A fitted model's guesses for possibly hypothetical materials

Crystal  Symmetry  Method  Result
Ga2SrP2  P21/c  ML-r2SCAN  electronic contribution to the dielectric constant 9.9
RhAg3S3  R3c  ML-HSE06  electronic contribution to the dielectric constant 9.8
TiAlLaBaO6  P42/mmc  ML-r2SCAN  optical dielectric constant calculated with r2SCAN 4.95
WNb2Ba4O12  R-3m  ML-r2SCAN  electronic contribution to the dielectric constant 4.64
Rb2TiTe2Se  P-1  ML-r2SCAN  optical dielectric constant calculated with r2SCAN 4.97
SnYNaO4  Pnma  ML-HSE06  electronic contribution to the dielectric constant 3.30
MoPrO4Cl  C2/m  ML-r2SCAN  electronic contribution to the dielectric constant 3.41
FeNa6F8  I4/mmm  ML-r²SCAN+U and HSE06  electronic contribution to the dielectric constant 1.89
TaCrO4F3  Cc  ML-r2SCAN  electronic contribution to the dielectric constant 3.31
ZnAsO3  P-31m  ML-HSE06, on the structure from r²SCAN+U  electronic contribution to the dielectric constant 3.53
CaPbF6  R-3  ML-r2SCAN  electronic contribution to the dielectric constant 2.15
KLaSe2  R-3m  ML-r²SCAN and r²SCAN+rVV10  electronic contribution to the dielectric constant 4.90